A fitted model's guesses for real and hypothetical materials (not calculations)

compound & space group & case & theory & remark & result \\
\hline
X1 phase Y2SiO5 & - & - & ML-DFT (r2SCAN) & - & r2SCAN high-frequency relative permittivity 3.54 \\
a-SiO1.22N0.52/Ge & - & - & ML-r²SCAN with hybrid band edges & a learned potential made the glass; this method failed a lab check & conduction band offset (Si1O1.22N0.52 minus Ge) 3.77 eV \\
melt-quenched amorphous Ni28B48Al24 & - & - & ML-DFT (r2SCAN) & a learned potential made the glass; the modulus is about 15% above a fully relaxed glass's & tensile modulus 179 GPa \\
Ti2Ga/Cd2SeTe(001) stack & - & - & ML-r²SCAN with HSE06 band edges & this method failed a lab check & Schottky barrier to the conduction band -0.05 eV \\
Rb2PtTe2 & Immm & at 300 kelvin & ML-r²SCAN+rVV10 & - & isotope-pure lattice thermal conductivity (LTC) 1.94 W/(m·K) \\
K5CuI6 & C2/m & - & ML-r²SCAN+rVV10 & - & formation enthalpy -1.38 eV/atom \\
MnCoH23C19N5O21 & P2/m & - & ML-r²SCAN+U & - & estimated electronic band gap 1.14 eV \\
LiLaTe2 & I-42d & Te-site vacancy (V_Te), in the growth limit that most favours this defect & ML-r²SCAN+rVV10 with HSE06 band edges & further charges may be stable & formation energy (EF = Eg/2) 0.78 eV \\
film of Ni(111) on Bi2O3(−101) & - & - & ML-r²SCAN+rVV10 with HSE06 band edges & - & Schottky barrier to the conduction band 1.53 eV \\
Ga3Se4 & I4/m & - & ML-r²SCAN+rVV10 & - & bulk elastic modulus 30.7 GPa \\
Ce3ZnTe2 & C2/m & - & ML-r²SCAN+rVV10 & - & estimated electronic band gap 0.00 eV \\
1L-ZrS3/Al(100) & - & - & ML-r²SCAN+rVV10 & - & unrelaxed work of separation W_sep 0.70 J/m² \\